Formula & Method & Remark & Result \\
\hline
non-crystalline Ga–Ge–S (28 at.% Ga, 29 at.% Ge and 43 at.% S) & ML-r²SCAN+D3 & a learned potential made the glass & estimated E$_{g}$ excluding tail states 1.72 eV \\
amorphous Al61Sc21As18 oxide & ML-r²SCAN & a learned potential made the glass & estimated bandgap with tail states 3.90 eV \\
non-crystalline Si$_{0.71}$Al$_{0.19}$Y$_{0.1}$O$_{x}$ & ML-r²SCAN & a learned potential made the glass & estimated bandgap with tail states 4.77 eV \\
amorphous Sc44Sr37Si10Ta9 oxide & ML-HSE06 & a learned potential made the glass & estimated bandgap with tail states 5.01 eV \\
non-crystalline Ga–Ge–S (9 at.% Ga, 8 at.% Ge and 83 at.% S) & ML-r²SCAN+D3 & a learned potential made the glass & estimated E$_{g}$ excluding tail states 1.97 eV \\
amorphous Ge39Sb15S28Se18 & ML-r²SCAN+D3 & a learned potential made the glass & estimated E$_{g}$ excluding tail states 1.37 eV \\
non-crystalline Ge–Si–Sb–Se (6 at.% Ge, 8 at.% Si, 31 at.% Sb and 55 at.% Se) & ML-r²SCAN+D3 & a learned potential made the glass & estimated E$_{g}$ excluding tail states 1.55 eV \\
amorphous Si60La34Y6 oxynitride with 20% N & ML-r²SCAN & a learned potential made the glass & estimated bandgap with tail states 3.55 eV \\
non-crystalline Ge0.79Al0.13La0.08O1.9 & ML-r²SCAN & a learned potential made the glass & estimated bandgap with tail states 3.64 eV \\
amorphous Sb34Ge9As21Ga28Se8 & ML-r²SCAN+D3 & a learned potential made the glass & estimated E$_{g}$ excluding tail states 1.28 eV \\
non-crystalline Si$_{0.45}$Al$_{0.38}$Y$_{0.17}$O$_{x}$ & ML-r²SCAN & a learned potential made the glass & estimated bandgap with tail states 4.57 eV \\
non-crystalline Al-Si-O-N (cation ratio Al:Si = 56:44, N/(N+O) = 0.06) & ML-HSE06 & a learned potential made the glass & estimated bandgap with tail states 4.94 eV \\
amorphous As33Sc33Ti30Y4 oxide & ML-HSE06 & a learned potential made the glass & estimated bandgap with tail states 4.43 eV \\
non-crystalline As–Sb–Te–Se (13 at.% As, 46 at.% Sb, 14 at.% Te and 27 at.% Se) & ML-r²SCAN+D3 & a learned potential made the glass & estimated E$_{g}$ excluding tail states 1.10 eV \\
amorphous Mg60Ta28Si12 oxide & ML-r²SCAN & a learned potential made the glass & estimated bandgap with tail states 4.00 eV \\
non-crystalline Si–As–Se (17 at.% Si, 19 at.% As and 64 at.% Se) & ML-HSE06 & a learned potential made the glass & estimated E$_{g}$ excluding tail states 2.60 eV \\